Predictions of a model fitted to DFT for real and hypothetical materials:

orthorhombic K₉Ba₃H₆PbBr₁₁ (Aea2, no. 41); ML-r²SCAN+rVV10; predicted E_gap: 3.8 eV